ML estimates for real and hypothetical materials:

| compound | method | remark | work of separation [J/m²] |
|---|---|---|---|
| tetragonal Ni2B (110)/tetragonal AlGaAs2 (100) [zincblende (110)] | ML-r2SCAN+rVV10 | this method failed a lab check | 2.64 |